According to ML-r²SCAN+rVV10, Ba$_2$OTe (001) (P4/nmm) with a Ca$_2$Sn (001) (Pnma) overlayer (remark: this method failed a lab check) has a work of separation per unit area of 0.50 J/m².
According to ML-r²SCAN+rVV10, RuB$_2$ (001) (Pmmn) with a NbP (001) (I4$_1$md) overlayer (remark: this method failed a lab check) has a work of separation per unit area of 4.67 J/m².
According to ML-r²SCAN+rVV10, ZnSe (100) (F$\bar{4}$3m) with a KH (100) (Fm$\bar{3}$m) overlayer (remark: this method failed a lab check) has a work of separation per unit area of 0.88 J/m².
According to ML-r²SCAN+rVV10, SiGe (110) (F$\bar{4}$3m) with a BN (0001) (P6$_3$/mmc) overlayer (remark: this method failed a lab check) has a work of separation per unit area of 0.27 J/m².